ML estimates for known or invented materials (not calculations):

With ML-r²SCAN, we obtain for Gd(SeO3)Cl in Pnma (at 300 K) a coherences' conductivity κ_C as a percentage of total lattice thermal conductivity of 15.
Calculations on HfSiNi3As10W4 in F-43m with ML-r²SCAN yield a reflectivity for light of wavelength 650 nm of 49 %.